Provenance: each value below was estimated by a machine-learned model emulating the named method, and none was calculated or measured. Some random noise has been added.

This section concerns one S atom in an interstitial position directly beside a substitutional Li atom in germanium (remark: all defects neutral), whose defect-defect binding energy in ML-HSE06 is 1.72 eV.
ML-r2SCAN | the Ag(111)/rhombohedral perovskite-type LaAlO3(10-14) stack with N at a dose of 8.6e14 cm^-2 between the layers (remark: not checked against measurements) | relaxed separation work | about 0.00 J/m²
Density functional theory with ML-r2SCAN puts the relaxed separation energy per unit area for the Pb(111)/B-ended aluminium diboride-type ZrB2(0001) stack with 10.3 S atoms per square nanometre between the layers (remark: not checked against measurements) at 0.6 J/m².
For Si containing the Li interstitial and Cu at an interstitial site as nearest neighbours, the neutral complex binding energy at the ML-HSE06 level of theory is 0.5 eV.
We report the ML-HSE06 binding energy (cost of moving the two defects far apart, all species neutral) for an added Fe atom on top of the layer and one As atom in place of a host Se atom in adjacent positions in the monolayer WSe2 lattice as 1.7 eV.
If ML-HSE06 is used for H at a site normally held by N directly beside the Cl interstitial in cubic BN, the resulting pair binding energy (energy of the isolated neutral defects minus that of the neutral pair) is 9.6 eV.
The predicted segregation energy (dopant energy at the best interface site minus that inside the semiconductor) for the Se_Si substitutional defect at the boundary between Si(110) and a film of Hf4CuSi4 (remark: an idealized interface), using ML-r2SCAN, is about -3.0 eV.
With the ML-HSE06 functional, the pair binding strength (energy by which the neutral pair lies below its separate neutral constituents) for one As atom in place of a host F atom immediately neighbouring one Ru atom in an interstitial position in CaF2 (Fm-3m) works out to 5.48 eV.
For one Li atom in place of a host Ge atom next to Ca on a host lattice site in Ge (Fd-3m), the association energy (energy released on pairing, with all species neutral) at the ML-HSE06 level of theory is about 2.36 eV.
Here the pair stabilization energy (energy saved by combining two neutral defects into a neutral complex) for the Ni interstitial in the first coordination shell of Li at a site normally held by Zn in ZnO (P63mc) is given by ML-HSE06 as about 3.2 eV.
The bulk-to-interface transfer energy (dopant energy at the best interface site minus that in the semiconductor) obtained with ML-r2SCAN for one Au atom in an interstitial position at the boundary between Si(111) and a film of Yb3Ge5 (AlB2 type with ordered vacancies) (remark: an idealized interface) is -1.89 eV.
ML-r2SCAN puts the relaxed work of separation (cost per unit area of detaching the film, with the impurity on the more favourable face) for K(110) deposited over a sheet density of 5.5e14 S atoms per cm² on calcium hexaboride-type YB6(111) (remark: not checked against measurements) at about 0.45 J/m².
The short answer is that the ML-HSE06 pair dissociation energy (energy needed to split the neutral pair into isolated neutral defects) for Sr at a site normally held by Ge and the O-on-Ge substitution in adjacent positions in the SiGe, ordered as zinc blende (the real alloy is random) lattice is 3.7 eV.
What does ML-HSE06 give for the binding energy of a complex of Fe occupying one Mo site and an extra Fe atom on the monolayer at nearest-neighbour separation in monolayer MoS2 (remark: all defects neutral)? 3.34 eV.
Checked the ML-HSE06 trapping energy (energy released when the neutral cluster binds one more neutral interstitial) for a complex of one vacancy and four Ge on adjoining lattice sites in Si with an extra W atom between lattice sites attached and got 2.7 eV.
In the case of Au(111) on PdCoO2(01-12) (delafossite structure) with O at 0.83 monolayer coverage between them (remark: this method has passed no lab check, and failed one on pairs that react), the separation energy per unit area (after relaxation, impurity kept on the side that minimizes the energy) from ML-r2SCAN+rVV10 is about 0.68 J/m².
If ML-r2SCAN+rVV10 is used for a layer of Au(001) on a substrate of SnO2(100) (rutile structure) with Cl at 0.27 monolayer coverage sandwiched between them (remark: this method failed a lab check: a work of adhesion's change between two substrates), the resulting work of separation is 0.56 J/m2.
With exchange and correlation described by ML-r2SCAN, the work of separation (relaxed, with the impurity staying on whichever surface gives the lower energy) for Cu(111) bonded to HfN(001) (rock salt structure) with a sheet density of 7.8e14 F atoms per cm² in between (remark: not checked against measurements) is 0.43 J/m².
